Machine-learning estimates, not calculations

According to ML-predicted r²SCAN+rVV10, bcc Nb(110) on top of hexagonal PdTe(10-10) has a work of separation of 3.1 J/m².
At the ML-predicted r²SCAN+rVV10 level, hexagonal WN(10-10) on top of hexagonal PtSn(10-10) shows a work of separation of 1.1 J/m².
According to ML-predicted r²SCAN+rVV10, orthorhombic SiS2(100) on top of cubic Na2Se(111) has a work of separation of 0.1 J/m².
According to ML-predicted r²SCAN+rVV10, cubic YB12(111) on top of α-Ga(100) has a work of separation of 2.3 J/m².
According to ML-predicted r²SCAN+rVV10, hexagonal Ni3N(11-21) on top of tetragonal Sn(110) has a work of separation of 2.7 J/m².
According to ML-predicted r²SCAN+rVV10, the B2O3(01−11) (trigonal boria type)/Ca(001) interface (remark: this method failed a lab check: a work of adhesion's change between two substrates) has a work of separation of 0.8 J/m².
According to ML-predicted r²SCAN+rVV10, Fm-3m VN(100) on C2/m BiSe2(100) (remark: this method failed a lab check: work of separation) has a work of separation of 1 J/m².
According to ML-predicted r²SCAN+rVV10, cubic YSe(100) on top of orthorhombic Nb5B6(010) has a work of separation of 2.1 J/m².